The ML-estimated Poisson's ratio of ZrAl₀.₈₄₆Cd₀.₀₉₄ is of order 0.16.